Learned estimates of DFT results for known or invented materials (not first-principles results).

Formula; Method; Remark; Static dielectric constant
AsS9 glass; ML-r2SCAN; a learned potential made the glass; 5.22
Se-As-Ge glass (21 at.% As and 17 at.% Ge, balance Se); ML-r2SCAN; a learned potential made the glass; 9.2
amorphous Ta68Bi20Nb12 oxide; ML-r2SCAN; a learned potential made the glass; 21.9
amorphous Nb38Al32La30 oxide; ML-r2SCAN; a learned potential made the glass; 18.6
tellurium boron zirconium oxide glass (B/(Te+B+Zr) = 0.28, Zr/(Te+B+Zr) = 0.22); ML-r2SCAN; a learned potential made the glass; 15.1
amorphous S17Sn26Se57; ML-r2SCAN; a learned potential made the glass; 13.9
IGZO glass (Ga:In:Zn = 36:35:29); ML-r2SCAN; a learned potential made the glass; 13.7
tantalum tungsten silicon oxide glass (W/(Ta+W+Si) = 0.3, Si/(Ta+W+Si) = 0.15); ML-r2SCAN; a learned potential made the glass; 13.0
amorphous Ba67Hf33 oxynitride with 40% N; ML-r2SCAN; a learned potential made the glass; 17.3
silicon boron germanium titanium oxide glass (B/(Si+B+Ge+Ti) = 0.3, Ge/(Si+B+Ge+Ti) = 0.12, Ti/(Si+B+Ge+Ti) = 0.08); ML-r2SCAN; a learned potential made the glass; 4.29
amorphous Si75Hf18Sc7 oxide; ML-r2SCAN; a learned potential made the glass; 5.84
zinc lanthanum tungsten indium oxide glass (La/(Zn+La+W+In) = 0.3, W/(Zn+La+W+In) = 0.14, In/(Zn+La+W+In) = 0.12); ML-r2SCAN; a learned potential made the glass; 18.9